These calculated values have been blurred a little, so none is exact

approximate HSE06 hybrid DFT run on monoclinic hafnia in #14, nearest-neighbor In_Hf–C_O pair finished: binding energy (positive if they attract) (C_O(+1) + In_Hf(-1) → C_O–In_Hf(0)) = 0.59 eV
approximate HSE06 hybrid DFT run on beta-silicon nitride, nearest-neighbor O_i–P_Si pair finished: binding energy (positive if they attract) (P_Si(+1) + O_i(0) → P_Si–O_i(+1)) = 0.01 eV
approximate HSE06 hybrid DFT run on diamond cubic Si in Fd-3m, Se on Si's site next to Te on Si's site finished: binding energy (positive if they attract) (Se_Si(+1) + Te_Si(+1) → Se_Si–Te_Si(+2)) = 1.78 eV
approximate HSE06 hybrid DFT run on monoclinic ordered Hf0.5Zr0.5O2 in #7, nearest-neighbor La_Zr–Al_Zr pair, alloy in an ordered configuration finished: binding energy (positive if they attract) (Fermi level at mid-gap) = 0.42 eV
approximate HSE06 hybrid DFT run on bixbyite indium(III) oxide, nearest-neighbor W_In–Mg_In pair finished: binding energy (positive if they attract) (Fermi level at the conduction band's bottom) = 1 eV
approximate HSE06 hybrid DFT run on hexagonal lanthana, nearest-neighbor V_La–N_O pair (remark: the host may rearrange around N_O–v_La(0); the host may rearrange around N_O(+3); N_O(+3) may not be converged) finished: binding energy (positive if they attract) (N_O(+3) + v_La(-3) → N_O–v_La(0)) = 2.43 eV
approximate HSE06 hybrid DFT run on h-boron nitride, nearest-neighbor V_N–Be_B pair finished: binding energy (positive if they attract) (Fermi level at mid-gap) = 3.12 eV
approximate HSE06 hybrid DFT run on zinc-blende indium(III) phosphide in #216, nearest-neighbor V_In–Mg_In pair (remark: Mg_In–v_In(0) can rearrange into a lower defect; the host may rearrange around Mg_In–v_In(0); Mg_In–v_In can rearrange into a lower defect; v_In(0) can rearrange into a lower defect; the host may rearrange around v_In(0); v_In can rearrange into a lower defect) finished: binding energy (positive if they attract) (between neutral defects) = 1.72 eV
approximate HSE06 hybrid DFT run on wurtzite ZnO in P63mc, Cu on Zn's site next to N on O's site finished: binding energy (positive if they attract) (Fermi level at the conduction band's bottom) = 0.11 eV
approximate HSE06 hybrid DFT run on hafnon (hafnium orthosilicate), nearest-neighbor N_O–La_Hf pair finished: binding energy (positive if they attract) (La_Hf(-1) + N_O(-1) → La_Hf–N_O(-2)) = -0.71 eV
approximate HSE06 hybrid DFT run on monoclinic gallium(III) oxide, nearest-neighbor S_O–S_O pair finished: binding energy (positive if they attract) (S_O(0) + S_O(0) → S_O–S_O(0)) = -0.25 eV
approximate HSE06 hybrid DFT run on alpha-gallium(III) nitride, nearest-neighbor Sn_Ga–Sc_Ga pair finished: binding energy (positive if they attract) (Fermi level at the conduction band's bottom) = 0.24 eV
approximate HSE06 hybrid DFT run on 4H-silicon carbide, nearest-neighbor Mg_Si–Al_Si pair finished: binding energy (positive if they attract) (Fermi level at the conduction band's bottom) = -1.07 eV
approximate HSE06 hybrid DFT run on InGaZnO4 in P2/m, F on O's site next to Mg on Zn's site, an ordered alloy finished: binding energy (positive if they attract) (between neutral defects) = 0.4 eV
approximate HSE06 hybrid DFT run on C-type yttria, nearest-neighbor Si_Y–F_O pair finished: binding energy (positive if they attract) (between neutral defects) = 1.72 eV
approximate HSE06 hybrid DFT run on monoclinic ZrO2 in P21/c, C on O's site next to Ca on Zr's site finished: binding energy (positive if they attract) (C_O(-2) + Ca_Zr(-2) → C_O–Ca_Zr(-4)) = -1.68 eV
approximate HSE06 hybrid DFT run on cubic MgO (magnesia) in #225, nearest-neighbor V_O–V_O pair finished: binding energy (positive if they attract) (v_O(0) + v_O(0) → v_O–v_O(0)) = -0.18 eV
approximate HSE06 hybrid DFT run on Si2N2O in Cmc21, O on N's site next to a vacancy of N (remark: v_N(0) can rearrange into a lower defect; v_N can rearrange into a lower defect) finished: binding energy (positive if they attract) (between neutral defects) = 3.77 eV
approximate HSE06 hybrid DFT run on alpha-quartz germania in #152, nearest-neighbor Y_Ge–Al_Ge pair (remark: Al_Ge–Y_Ge can rearrange into a lower defect; Y_Ge can rearrange into a lower defect) finished: binding energy (positive if they attract) (between neutral defects) = 1.81 eV
approximate HSE06 hybrid DFT run on diamond-cubic germanium in #227, nearest-neighbor V_Ge–Ga_Ge pair finished: binding energy (positive if they attract) (Ga_Ge(-1) + v_Ge(-2) → Ga_Ge–v_Ge(-3)) = 0.76 eV
approximate HSE06 hybrid DFT run on θ-aluminum oxide in #12, nearest-neighbor H_i–Si_Al pair finished: binding energy (positive if they attract) (Si_Al(+1) + H_i(+1) → Si_Al–H_i(+2)) = -0.23 eV
approximate HSE06 hybrid DFT run on zinc-blende Si0.5Ge0.5, nearest-neighbor F_i–Sn_Ge pair, alloy in an ordered configuration (remark: Sn_Ge(0) can rearrange into a lower defect; F_i can rearrange into a lower defect) finished: binding energy (positive if they attract) (Sn_Ge(0) + F_i(-1) → Sn_Ge–F_i(-1)) = 0.05 eV
approximate HSE06 hybrid DFT run on rhombohedral LAO, nearest-neighbor V_Al–Ca_La pair finished: binding energy (positive if they attract) (Fermi level at mid-gap) = -0.47 eV
approximate HSE06 hybrid DFT run on wurtzite aluminum nitride, nearest-neighbor Ge_Al–B_Al pair finished: binding energy (positive if they attract) (between neutral defects) = 0.76 eV